Estimates, from a fitted model

CuCsS -> ML-estimated Poisson ratio: 0.32